Values estimated by a neural network for real and hypothetical materials:

According to ML-DFT-r2SCAN, SiSc10Fe2 (Fmmm) has a lowest principal unscreened plasma frequency of 1.39 eV.

At the ML-DFT-r2SCAN level, CoNiZn₂ intermetallic (P4/mmm) shows a lowest principal unscreened plasma frequency of 4.49 eV.

At the ML-DFT-r2SCAN level, titanium molybdenum nitride (Ti₃MoN₅) (P6̄m2) shows a lowest principal unscreened plasma frequency of 2.33 eV.

At the ML-DFT-r2SCAN level, Pt₂Zn₃AlSn₄ intermetallic (P4̄m2) shows a lowest principal unscreened plasma frequency of 3.79 eV.

At the ML-DFT-r2SCAN level, CaPt₂In₂ intermetallic (P2₁/m) shows a lowest principal unscreened plasma frequency of 3.30 eV.

At the ML-DFT-r2SCAN level, Sr₂Pt₃Mg₄Al intermetallic (P4̄m2) shows a lowest principal unscreened plasma frequency of 3.31 eV.

According to ML-DFT-r2SCAN, titanium tantalum nitride (Ti₃TaN₄) (R3̄m) has a lowest principal unscreened plasma frequency of 7.70 eV.

At the ML-DFT-r2SCAN level, indium tantalum selenide (InTa₃Se₆) (P6₃/mcm) shows a lowest principal unscreened plasma frequency of 1.15 eV.

According to ML-DFT-r2SCAN, Ca₄AsSe₃ (Cmmm) has a lowest principal unscreened plasma frequency of 1.56 eV.

At the ML-DFT-r2SCAN level, Ca₃Be₂CoCu₆P₃ (Cmcm) shows a lowest principal unscreened plasma frequency of 1.48 eV.

According to ML-DFT-r2SCAN, hafnium potassium phosphide (Hf₃K₇P₄) (C2/m) has a lowest principal unscreened plasma frequency of 0.49 eV.

According to ML-DFT-r2SCAN, LaSb₂AuO₃ (C2/m) has a lowest principal unscreened plasma frequency of 0.36 eV.